Surrogate-model predictions

estimated r²SCAN+rVV10 predicts that P63/mcm Ti5Si3(10-10) on Ia-3 In2O3(110) (remark: this method failed a lab check: work of separation) has a work of separation of 4.19 J/m².
estimated r²SCAN+rVV10 gives P63mc MoN(10-10) on Cmcm YSi(111) a work of separation of 2.84 J/m².